Estimates, from a fitted model

# ML-estimated static dielectric constant; ML-estimated formation energy [eV/atom]; ML-estimated atomic volume [Å³]
Co5Pr2Rb4O10 is 13, -2.0, 16.15
Li2Pd7N6O5 is 11, -0.29, 12.17
CaHfBi2O6 is 52, -2.4, 14.60
Ba5Co0.02Ni0.98O6 is 20, -2.6, 18.97
Gd0.99Nd0.01YO3 is 20, -3.9, 14.60
Sr5Nd8Zn4O21 is 22, -3.2, 14.24
TaLuSr2O6 is 25, -3.5, 13.79
SmSb3I3Cl27 is 5.4, -0.8, 30.2
Co3Ni7Pd2O14 is 11, -1.2, 9.84
Zr0.0006Ti0.0054NbCu0.007BiO4.022 is 53, -2.2, 13.66
As2Ba2O5 is 12, -2.4, 18.10
CsTiEuSe4 (Pbcm) is 12, -1.6, 30.3
F6Te is 3.9, -2.1, 15.23
Be2TiSr3Si2N6O20 is 6.8, -1.8, 12.41
Al0.5In0.5N is 10, -0.8, 12.63
PbZr0.53Ti0.47O3 (P4mm, No. 99) is 300, -2.6, 13.64
Sr2Ca2P2O is 26, -1.9, 23.5
Nd2CrCoO6 is 19, -2.9, 11.56
PbSiOsO6 is 20, -1.8, 13.08
TmCsS2O8 is 7.6, -2.4, 15.57
Sr2ZnSi2S7 is 9, -1.5, 23.2
BeAlCO4(OH) is 5.9, -2.4, 8.87
Cu2CoGe2O7 is 10, -1.5, 10.90
ErK2AgSe3 is 11, -1.5, 27.9